Cd3MgRbSb3 (No. 25) by ML-r²SCAN+rVV10 → hole mass 0.45 m_e
KLaS2 (No. 166) by ML-r²SCAN+rVV10 → hole mass 1.65 m_e
Ba2AcSbO6 (Pc) by ML-r²SCAN → hole mass 4.8 m_e
HfS5SnSr (No. 11) by ML-r²SCAN → hole mass 1.05 m_e
InLi3N2 (No. 72) by ML-r²SCAN → hole mass 1.03 m_e
Cs2RbCd2Ag3F10 (Immm) by ML-r²SCAN → hole mass 2.02 m_e
FO2SbSr2 (No. 166) by ML-r²SCAN → hole mass 1.02 m_e
Ni3O14P4Zn (No. 14) by ML-r²SCAN+U → hole mass 11.5 m_e
(Rb3O)SO3F (Pnma) by ML-r²SCAN+rVV10 → hole mass 12.0 m_e
C18H26As2P2O20 (No. 2) by ML-r²SCAN+rVV10 → hole mass 9.4 m_e
Au4MoO8Zr (No. 1) by ML-r²SCAN → hole mass 1.23 m_e
Al3Cu3P8Se4Si5 (No. 82), carriers: holes by ML-HSE06 with spin-orbit coupling where it matters, averaged at 300 K, over all directions → mean hole mass in HSE06 0.76 mₑ
H15NO3P19S (No. 2) by ML-r²SCAN+rVV10 → hole mass 6.2 m_e
Al7BrClH9NO4 (No. 2) by ML-r²SCAN+rVV10 → hole mass 4.8 m_e
MnGa2Se3S (P1) by ML-r²SCAN+rVV10 → hole mass 1.60 m_e
Cs5H6I2Li3 (No. 63) by ML-r²SCAN+rVV10 → hole mass 2.85 m_e
GeNa4Pb2S14Si2Th2 (No. 10) by ML-r²SCAN+rVV10 → hole mass 1.57 m_e
Ag2Cd2Hg4In2S9Te (No. 5) by ML-r²SCAN+rVV10 → hole mass 0.84 m_e
Be2Si4C5 (P42/nmc) by ML-r²SCAN → hole mass 0.71 m_e
Ra3Te7Th (No. 44) by ML-r²SCAN+rVV10 → hole mass 0.91 m_e
AlIn3P4 (No. 216) by ML-r²SCAN → hole mass 0.53 m_e
Ba3PtSb2 (No. 62) by ML-r²SCAN+rVV10 → hole mass 0.55 m_e
Ga2Nb3Ni3O20Ta2 (No. 2) by ML-r²SCAN+U → hole mass 3.9 m_e
CsLa2CuSeS3 (Cmcm) by ML-r²SCAN+rVV10 → hole mass 2.35 m_e
Pr(NO3)3·6H2O (P-1) by ML-r²SCAN+rVV10 → hole mass 34 m_e
ClLuSe (No. 59) by ML-r²SCAN+rVV10 → hole mass 0.61 m_e
Mg2Na3S6Tc (No. 13) by ML-r²SCAN → hole mass 2.38 m_e
CO3Zn (No. 33) by ML-r²SCAN+U → hole mass 3.8 m_e
CoCrO4Sm (No. 160) by ML-r²SCAN+U → hole mass 5.5 m_e
Al4CoIn3Mg4O16 (No. 2) by ML-r²SCAN+U → hole mass 10.6 m_e
Ac2Ti3OsC12O18 (P-1) by ML-r²SCAN → hole mass 12.9 m_e
Mn2V4Si3O18 (P-42m) by ML-r²SCAN+U → hole mass 11.4 m_e